Crystal	Symmetry	Functional	Result
Ca6SiO8	Fm-3m	ML-r²SCAN	Debye temperature of the mean phonon frequency 659 K
tetragonal Ta4Cr5Cu	P4/mmm	ML-r²SCAN	interband ε2 (1 eV) 33.3